Predictions of a model fitted to DFT for real and hypothetical materials (not calculations):

formula; symmetry; case; functional; remark; (+/0) charge transition level above the VBM [eV]
MoWO₆; Pmm2; O-on-Mo antisite defect; ML-r2SCAN with HSE06 band edges; further charges may be stable; 1.14
Sm₄GaSbS₉; Aea2; Mg atom occupying a Sm lattice site; ML-DFT-HSE06; "further charges may be stable; 4f levels left out"; 0.54